{"compound": "Pr₅Ti₅NbGa₆", "space_group": "P6₃/mcm", "method": "ML-r²SCAN", "bulk modulus [GPa]": 75}
{"compound": "Sr₂AuO₂F", "space_group": "R3̄m", "method": "ML-r²SCAN", "bulk modulus [GPa]": 65}
{"compound": "TbMnNi₂Ge₂", "space_group": "Pnma", "method": "ML-r²SCAN", "bulk modulus [GPa]": 122}
{"compound": "Y4Mn7Ge6", "space_group": "Im-3m", "method": "ML-r²SCAN", "bulk modulus [GPa]": 76}
{"compound": "Cu₂AsP₂O₁₀", "space_group": "Cmm2", "method": "ML-r²SCAN", "bulk modulus [GPa]": 100}
{"compound": "Dy₃YN₄", "space_group": "P6₃/mmc", "method": "ML-r²SCAN", "bulk modulus [GPa]": 154}
{"compound": "KTlAl₂Cl₈", "space_group": "R3̄", "method": "ML-r2SCAN+rVV10", "bulk modulus [GPa]": 14.1}
{"compound": "Rb₂TeBr₂F₄", "space_group": "P1̄", "method": "ML-r²SCAN", "bulk modulus [GPa]": 11.8}